(111) K2PtBr6 surface (Fm-3m), from the bulk band edges
functional: ML-r2SCAN+rVV10
IP: 6.5 eV

(010) Y6Mg3Cd6S19 surface (Fdd2), from the bulk band edges
functional: ML-r2SCAN
IP: 6.0 eV